| formula | symmetry | theory | maximum plasma energy ħω_p [eV] |
|---|---|---|---|
| BaIrTeGa | R3m | ML-DFT-r2SCAN | 2.52 |
| Rh2PtIn4 | P-42m | ML-DFT-r2SCAN | 5.30 |
| Sm2TiAlPtO | R3m | ML-DFT-r2SCAN | 2.53 |
| ordered Mg2Ga2Cu6Si0.75Ge0.25 | P-3m1 | ML-DFT-r2SCAN | 5.69 |
| Ca2RhIr3Ge4 | P-4m2 | ML-DFT-r2SCAN | 4.54 |
| Sr4ZnGe3 | R3m | ML-DFT-r2SCAN | 1.86 |
| TaMn4Ni15 | P4/mmm | ML-DFT-r2SCAN | 3.60 |
| CaSr2GeN | P4/mmm | ML-DFT-r2SCAN | 2.96 |